Estimated by a model fitted to DFT

surrogate r2SCAN+rVV10 gives AuBr (001) on Ba<sub>2</sub>PdF<sub>6</sub> (100) a work of separation (WoS) of 0.2 J m-2.
surrogate r2SCAN+rVV10 predicts that In (101) on Zr<sub>3</sub>Te (100) has a work of separation (WoS) of 2.2 J m-2.
surrogate r2SCAN+rVV10 predicts that GdTaO<sub>4</sub> (001) on monoclinic HfZrO<sub>4</sub> (102) [ferroelectric hafnia (210)] has a work of separation (WoS) of 1.8 J m-2.
surrogate r2SCAN+rVV10 gives R-3m LiPb(01-12) on P-4m2 InGaSb2(112) [zincblende (110)] (remark: this method failed a lab check: work of separation) a work of separation (WoS) of 0.8 J m-2.
surrogate r2SCAN+rVV10 predicts that YNi<sub>2</sub> (100) on LuRh<sub>2</sub> (110) has a work of separation (WoS) of 3.6 J m-2.
surrogate r2SCAN+rVV10 predicts that V<sub>3</sub>Sn (100) on GaF<sub>3</sub> (10-14) (remark: this method failed a lab check: work of separation) has a work of separation (WoS) of 1.8 J m-2.
surrogate r2SCAN+rVV10 gives NiO (100) on SnF<sub>4</sub> (001) a work of separation (WoS) of 1 J m-2.
surrogate r2SCAN+rVV10 gives K<sub>2</sub>UO<sub>4</sub> (001) on CaHCl (001) a work of separation (WoS) of 0.2 J m-2.
surrogate r2SCAN+rVV10 predicts that CoGa (110) on SrPd<sub>2</sub> (110) has a work of separation (WoS) of 2.6 J m-2.
surrogate r2SCAN+rVV10 predicts that I4/mmm Ba4As2O(110) on P63/mmc SrCuAs(11-20) has a work of separation (WoS) of 0.8 J m-2.
surrogate r2SCAN+rVV10 gives PrOCl (001) on Cu<sub>2</sub>CdGeSe<sub>4</sub> (001) a work of separation (WoS) of 0.4 J m-2.
surrogate r2SCAN+rVV10 gives NiAl (110) on As<sub>2</sub>Te<sub>3</sub> (100) (remark: this method failed a lab check: work of separation) a work of separation (WoS) of 0.7 J m-2.
surrogate r2SCAN+rVV10 predicts that NbGa<sub>3</sub> (001) on ZrS (001) has a work of separation (WoS) of 1.9 J m-2.
surrogate r2SCAN+rVV10 predicts that YGa<sub>2</sub> (10-11) on Sb<sub>2</sub>Te<sub>3</sub> (0001) (remark: this method failed a lab check: work of separation) has a work of separation (WoS) of 0.8 J m-2.
surrogate r2SCAN+rVV10 predicts that Mo<sub>2</sub>GaC (10-12) on VB (010) has a work of separation (WoS) of 5.3 J m-2.
surrogate r2SCAN+rVV10 gives Ag<sub>3</sub>Sn (001) on LaSe (100) a work of separation (WoS) of 1.3 J m-2.